# Neural-network predictions for possibly hypothetical materials

ML-r2SCAN with HSE06's shift gives a-Ta2O5-TiO2-Bi2O3 (41.1 mol% Ta2O5 and 14 mol% Bi2O3, balance TiO2) (remark: a learned potential made the glass; this method failed a lab check) a predicted Tauc gap of 4.1 eV.
ML-r2SCAN with HSE06's shift predicts that Li0.28Sb0.07Se0.65 glass (remark: a learned potential made the glass; this method failed a lab check) has a predicted Tauc gap of 1.6 eV.
ML-r2SCAN with HSE06's shift gives amorphous Al47Si27Na26 oxide (remark: a learned potential made the glass; this method failed a lab check) a predicted Tauc gap of 5.7 eV.
ML-r2SCAN with HSE06's shift predicts that amorphous Si18Sn20Te62 (remark: a learned potential made the glass; this method failed a lab check) has a predicted Tauc gap of 0.7 eV.
ML-r2SCAN with HSE06's shift gives amorphous Cu71Ta13Si9La7 oxide (remark: a learned potential made the glass; this method failed a lab check) a predicted Tauc gap of 3.8 eV.
ML-r2SCAN with HSE06's shift gives P0.76Te0.24O2.38 glass (remark: a learned potential made the glass; this method failed a lab check) a predicted Tauc gap of 4.3 eV.
ML-r2SCAN with HSE06's shift predicts that Sn0.6In0.3Ga0.1O1.8 glass (remark: a learned potential made the glass; this method failed a lab check) has a predicted Tauc gap of 2.2 eV.
ML-r2SCAN with HSE06's shift predicts that Sb0.56S0.44 glass (remark: a learned potential made the glass; this method failed a lab check) has a predicted Tauc gap of 0.8 eV.
ML-r2SCAN with HSE06's shift gives Ge0.27As0.33Se0.36S0.04 glass (remark: a learned potential made the glass; this method failed a lab check) a predicted Tauc gap of 1.1 eV.
ML-r2SCAN with HSE06's shift predicts that Ti0.17Sb0.21S0.62 glass (remark: a learned potential made the glass; this method failed a lab check) has a predicted Tauc gap of 1.7 eV.
ML-r2SCAN with HSE06's shift gives Hf0.6Sr0.4O1.6 glass (remark: a learned potential made the glass; this method failed a lab check) a predicted Tauc gap of 5.4 eV.
ML-r2SCAN with HSE06's shift predicts that amorphous Pb94Bi6 oxide (remark: a learned potential made the glass; this method failed a lab check) has a predicted Tauc gap of 2.6 eV.